Output of a DFT surrogate for known or invented materials.

[ML-r2SCANh] K6 Ni3 P4 Sb2 (Cmcm): high-frequency dielectric constant = 7.48
[ML-r²SCAN] Ca1 H3 Na1 (C2/m): high-frequency dielectric constant = 3.18
[ML-r²SCAN] Ca1 Hg2 O6 Se1 (P1̄): high-frequency dielectric constant = 3.65
[ML-HSE] BeCdSn2P4 (I-4): high-frequency dielectric constant = 9.8
[ML-HSE] O7 Se1 W1 Zn2 (P2₁): high-frequency dielectric constant = 3.22
[ML-HSE] Al2 N4 W1 (P2₁/c): high-frequency dielectric constant = 4.81
[ML-r2SCAN+U+rVV10 and HSE06] nickel(II) perrhenate (C2/m): high-frequency dielectric constant = 3.33
[ML-r²SCAN] SrTe2As2C4S4I (C2/c): ion-clamped dielectric constant (r²SCAN) = 6.51
[ML-r2SCAN and HSE06] C₈H₁₀MnN₄O₆ (P2₁/c): high-frequency dielectric constant = 2.67
[ML-r²SCAN] Mg1 O7 Sn2 Sr2 (P4̄2₁m): high-frequency dielectric constant = 3.28
[ML-HSE] Zn2LuNbO6 (P21/c): high-frequency dielectric constant = 4.46
[ML-HSEsol] MgBaO2 (Pna21): high-frequency dielectric constant = 3.23
[ML-HSE] Cu6 Gd1 Na1 O8 (Pm3̄): high-frequency dielectric constant = 5.50
[ML-HSE] Bi1 Ga2 O14 Sc1 V3 (P2): high-frequency dielectric constant = 4.95
[ML-r²SCAN] CuScGaF7 (P-1): ion-clamped dielectric constant (r²SCAN) = 2.48
[ML-HSE] FeInF6 (P-1): high-frequency dielectric constant = 2.34